Surrogate-model predictions for real and hypothetical materials (not calculations)

formula  functional  interfacial dipole shift [eV]
Im-3m Na(110) on P63/mmc InSe(0001)  ML-r2SCAN+rVV10  -1.72
LaOF(101)/Hg2AsN3(100) [Cmc2_1] stack  ML-r2SCAN+rVV10  -0.56
WC(11-20)/TaON(100) stack  ML-r2SCAN+rVV10  -0.51
Nb4AlC3(0001)/HfS2(0001) stack  ML-r2SCAN+rVV10  -0.55
PbClF(001)/PbZrO3(100) stack  ML-r2SCAN+rVV10  0.58
Ga(111)/SrBi2O4(100) stack  ML-r2SCAN+rVV10  1.61
P6422 TaSi2(10-10) on R-3m RbHoO2(10-14)  ML-r2SCAN+rVV10  2.97
LiCl(100)/RbH(100) stack, lattice match 2  ML-r2SCAN+rVV10  1.50
CuCl(100)/Ba2Bi2O5(100) stack  ML-r2SCAN+rVV10  1.48
RuAs2(010)/CsS(010) stack, lattice match 2  ML-r2SCAN+rVV10  1.83
C2/c Bi2Se3O10(110) on I-42d CuInS2(110)  ML-r2SCAN+rVV10  -0.44
Fm-3m Na2S(110) on I-42d CuGaS2(101)  ML-r2SCAN+rVV10  -1.81